These calculated values have been blurred a little, so none is exact

diamond cubic Si in Fd-3m, complex of an Al_Si substitution and Ga replacing a Si atom; approximate HSE06; pair binding energy (Al_Si(-1) + Ga_Si(-1) → Al_Si–Ga_Si(-2)): -0.47 eV
rock-salt MgO, magnesium vacancy beside scandium substituting for magnesium; approximate HSE06; ε(+1/0) referenced to the valence band edge: 0.28 eV
NiSi in Pnma, Mn migration by the vacancy mechanism, orthorhombic, on Ni's site, paired with a vacancy of Ni; approximate r2SCAN; migration barrier (in all three dimensions): 2.97 eV
4H-SiC, C on the Si site paired with Cl at a C site; approximate HSE06 (remark: C_Si–Cl_C(-1) can rearrange into a lower defect; C_Si–Cl_C can rearrange into a lower defect); energy gain upon C_Si(0) + Cl_C(-1) → C_Si–Cl_C(-1): 2.51 eV
HfZrO4 in Pc, Al_Hf substitution next to substitutional Si on the Hf sublattice, an ordered alloy; approximate HSE06; binding energy (positive if they attract) (Al_Hf(-1) + Si_Hf(0) → Al_Hf–Si_Hf(-1)): 0.88 eV
C in Fd-3m, Be on C's site next to Si on C's site; approximate HSE06; binding energy (attraction positive) for Be_C(-2) + Si_C(0) → Be_C–Si_C(-2): -2.14 eV
YF3, Sn on interstitial sites [+4], orthorhombic; approximate r2SCAN; energy barrier for diffusion (excluding formation) (along [0 1 0]): 0.91 eV
wurtzite ZnO, one Li atom in place of a host Zn atom and Mg substituting for Zn side by side; approximate HSE06 (remark: a level of Li_Zn(0) may be missing; Li_Zn probably holds its hole too weakly here); binding energy with pair and constituents neutral: 0.35 eV
α-Al2O3, 1NN complex of substitutional Ge on the Al site with one Cl atom in place of a host O atom; approximate HSE06; pair binding energy (Cl_O(+1) + Ge_Al(-2) → Cl_O–Ge_Al(-1)): 1.94 eV
monoclinic HfO2, C on O's site next to interstitial F; approximate HSE06 (remark: C_O–F_i can rearrange into a lower defect; F_i can rearrange into a lower defect); reaction energy gain for C_O(+1) + F_i(-1) → C_O–F_i(0): 1.79 eV
BAs in F-43m, C atom at an interstitial site [-2], zinc-blende; approximate HSE06; long-range migration barrier (at least along [0 0 1]): 1.51 eV
AlN in P63mc, Cr on interstitial sites [0], wurtzite; approximate HSE06 (remark: At the highest saddle the closed shell isn't the lowest electronic state; If the spin changes on the way, to 4 unpaired electrons, the barrier in r2SCAN could be as low as 1.31 eV; If the spin changes on the way, to 4 unpaired electrons, the barrier in HSE06 could be as low as 1.23 eV; If the spin changes on the way, to 2 unpaired electrons, the barrier in r2SCAN in the smaller cell could be as low as 1.58 eV); kinetic barrier to long-range diffusion (within the (0 0 1) plane): 3.25 eV